Estimated by a model fitted to DFT

Formula  Symmetry  System  Theory  Remark  Result
orthorhombic hafnium dioxide  #29  copper interstitial defect next to a tungsten-on-hafnium substitution (Cuᵢ–W_Hf)  surrogate HSE06  shallow levels aren't counted  transition level above valence band (-3/-4) 5.39 eV
beta-Ga2O3  C2/m  Li on Ga's site next to interstitial Cl  ML-predicted HSE06  shallow levels aren't counted  transition level above valence band (0/-1) 1.48 eV
InGaZnO4  P2/m  Hf on Zn's site next to Zr on Zn's site, an ordered alloy  estimated HSE06  shallow levels aren't counted  transition level above valence band (+4/+3) 2.79 eV
monoclinic HZO  #7  phosphorus-on-oxygen substitution next to a nitrogen-on-oxygen substitution (P_O–N_O), compositionally ordered alloy  ML-HSE06  shallow levels aren't counted  transition level above valence band (+6/+4) 1.66 eV
4H-SiC  P63mc  Ag on Si's site next to interstitial Cl  estimated HSE06  shallow levels aren't counted  transition level above valence band (+1/0) 0.45 eV